Machine-learning estimates, not calculations

crystal  space group  case  method  migration barrier [eV]
HfO2  Pca2_1  migration of the C_Hf–Vac_Hf pair, polar orthorhombic, -4 charge state  ML-estimated HSE06  3.06
SiC  P6_3mc  migration of the S_Si–Vac_Si pair, 4H, -1 charge state  ML-predicted HSE06  4.76
Al2O3  C2/m  C_i diffusion, θ-phase, neutral  ML-predicted HSE06  1.56
ZrO2  P21/c  C migration by the interstitial mechanism, monoclinic, charge +2  surrogate r2SCAN  1.41
ZnO  P6_3mc  migration of the Sr_Zn–Vac_Zn pair, wurtzite, -2 charge state  estimated r2SCAN  1.47
Ge  Fd-3m  Ta migration by the interstitial mechanism, diamond-cubic, charge +3  ML-predicted r2SCAN  1.47
Si  Fd-3m  Sb migration by the vacancy mechanism, diamond-cubic, on Si's site, paired with a vacancy of Si, charge 0  ML-estimated r2SCAN  1.28
ZnTe  F-43m  Sn_i diffusion, zinc-blende, +2 charge state  ML-r2SCAN  1.05
LiTaO3  R3c  Ga migration by the vacancy mechanism, rhombohedral, on O's site, paired with a vacancy of O, charge -1  surrogate r2SCAN  3.26
ZnSe  F-43m  migration of the S_Se–Vac_Se pair, zinc-blende, +1 charge state  ML-estimated r2SCAN  1.89
AlN  P6_3mc  P_i diffusion, wurtzite, +5 charge state  ML-predicted HSE06  2.88
In2O3  Ia-3  W migration by the interstitial mechanism, bixbyite, charge +6  ML-estimated r2SCAN  1.85
TiC  Fm-3m  migration of the Mg_C–Vac_C pair, rock-salt  ML-predicted r2SCAN  4.89
InP  F-43m  C migration by the vacancy mechanism, zinc-blende, on In's site, paired with a vacancy of In, charge -2  ML-estimated r2SCAN  3.1